{"compound": "a-Si0.61Ga0.24Y0.15O1.62N0.12", "method": "ML-r2SCAN meta-GGA", "remark": "a learned potential made the glass", "predicted gap with tail states [eV]": 3.84}
{"compound": "Tl2Si2O5", "space_group": "Fm-3", "method": "ML-r2SCANh", "remark": "without LO-TO splitting", "maximum zone-center phonon frequency (no LO-TO splitting) [1/cm]": 1135}
{"compound": "VPt on Ge(001)", "method": "ML-r2SCAN with HSE06 band edges", "remark": "this method failed a lab check", "Schottky barrier height for electrons [eV]": 0.61}
{"compound": "CoSnNbO6", "space_group": "P-31c", "system": "(10-10)-oriented surface, from the bulk band edges", "method": "ML-r2SCAN+U", "ionization energy [eV]": 7.04}